Machine-learning estimates, not calculations

Task: estimate the estimated DFT (r2SCAN) result for phosphorus diffusing interstitially in YOF in R3̄m (rhombohedral, charge state +3).
Answer: migration barrier 1.66 eV